# Approximate values from a learned model for possibly hypothetical materials (not simulated directly)

Er<sub>3</sub>Ni<sub>7</sub>Ag<sub>2</sub>Pd<sub>6</sub>Rh<sub>2</sub> [P1] was studied in ML-r2SCAN meta-GGA (remark: 4f moments left out), where its Curie–Weiss temperature equals 325 K.